Surrogate-model predictions

We ran surrogate r²SCAN on interstitial lutetium (Lu$_{i}$) diffusion in β-silicon nitride (charge state +1) and found that its migration barrier is 0.41 eV.
We ran ML-estimated r²SCAN on interstitial palladium (Pd$_{i}$) diffusion in hexagonal lanthanum oxide (charge state +2) and found that its migration barrier is 1.5 eV.
When Cu migration by the interstitial mechanism in HfZrO4 [Pc] (ordered ferroelectric, charge +2) is calculated with surrogate HSE06, the migration barrier is 1.75 eV.
When v$_{Ni}$-mediated F$_{Ni}$ diffusion in fluorite-type nickel disilicide is calculated with surrogate r²SCAN, the migration barrier is 2.89 eV.